# Estimates from a network trained on simulations for possibly hypothetical materials (not calculations)

ML-r²SCAN+rVV10 shifted to the HSE06 gap run on Ca3TaAs3O (space group Pnma) finished: efficiency of an ideal solar cell 0.5 μm thick by direct absorption = 19.9 %
ML-r²SCAN shifted to the HSE06 gap run on K₂Cu₂Te₃ (potassium copper telluride) (space group Pnma, orthorhombic) finished: efficiency of an ideal solar cell 0.5 μm thick by direct absorption = 25.0 %
ML-r²SCAN+rVV10 shifted to the HSE06 gap run on Ca₃La₁₄In₃P₂Br₃₆ (space group P2₁/c, monoclinic) finished: efficiency of an ideal solar cell 0.5 μm thick by direct absorption = 15.2 %
ML-r²SCAN shifted to the HSE06 gap run on SrCa(SO₄)₂ (space group P-3m1, trigonal) finished: efficiency of an ideal solar cell 0.5 μm thick by direct absorption = 0.0 %
ML-r²SCAN+rVV10 shifted to the HSE06 gap run on HfHSeI (space group R3m, rhombohedral) finished: efficiency of an ideal solar cell 0.5 μm thick by direct absorption = 4.5 %
ML-r²SCAN+rVV10 shifted to the HSE06 gap run on Hg₇InO₆Cl₅ (space group P-1, triclinic) finished: efficiency of an ideal solar cell 0.5 μm thick by direct absorption = 7.0 %
ML-r²SCAN+rVV10 shifted to the HSE06 gap run on Ba₆Mg₂Sb₂Te₅ (space group R-3m, rhombohedral) finished: efficiency of an ideal solar cell 0.5 μm thick by direct absorption = 19.3 %
ML-r²SCAN shifted to the HSE06 gap run on NaTlMgF₄ (sodium thallium magnesium fluoride) (space group I4mm, tetragonal) finished: efficiency of an ideal solar cell 0.5 μm thick by direct absorption = 0.0 %
ML-r²SCAN shifted to the HSE06 gap run on NaCd₄V₃O₁₂ (sodium cadmium vanadium oxide) (space group Cc, monoclinic) finished: efficiency of an ideal solar cell 0.5 μm thick by direct absorption = 0.0 %
ML-r²SCAN shifted to the HSE06 gap run on Cs3Gd(AsO4)2 (space group P21/m) finished: efficiency of an ideal solar cell 0.5 μm thick by direct absorption = 0.0 %
ML-r²SCAN shifted to the HSE06 gap + SOC run on Cd₃ZnSe₄ (cadmium zinc selenide) (space group I-42m, tetragonal) finished: efficiency of an ideal solar cell 0.5 μm thick by direct absorption = 27.2 %
ML-r²SCAN shifted to the HSE06 gap run on Sr(OH)₂ (space group P2₁/c, monoclinic) finished: efficiency of an ideal solar cell 0.5 μm thick by direct absorption = 0.0 %